According to ML-r2SCAN meta-GGA, the Au2RuY5 (230) surface (Pbam) has a vacuum work function of 3.17 eV.
According to ML-r²SCAN+rVV10 with HSE06 band edges, Fm-3m sodium bromide (110)/F-43m silicon carbide (110) has a valence-band offset (NaBr minus SiC) of -2.08 eV.
At the ML-r2SCAN meta-GGA level, amorphous SiO2/HfO2 with a mixed-oxide dipole layer (75% Pb, 25% Sc) (remark: a learned potential made the glass; this method failed a lab check; the HfO2 is largely crystalline) shows a threshold voltage shift of -0.758 V.
According to ML-r²SCAN+rVV10, C18H10CuN4O4 (P-1) has a shear modulus G of 7.5 GPa.
According to ML-HSE06 hybrid DFT, v(N) in MgN2W (P6_3/mmc) (remark: further charges may be stable) has a (+/0) level relative to the valence band maximum of 0.36 eV.
At the ML-r2SCAN meta-GGA level, hafnium silicate with a Lu3Ca overlayer (remark: a learned potential made the glass; this method failed a lab check) shows an effective metal work function of 3.63 eV.
According to ML-r2SCAN meta-GGA, BaYMnHgS5 (C2/c) has a shear modulus G of 18.5 GPa.
According to ML-r2SCAN meta-GGA, a pair of As_Ca and Ca_As antisite defects in As2Ca2OSr2 (P6_3/mmc) (charge: 0) has a ΔE for site exchange of a nearby atom pair of 6.48 eV.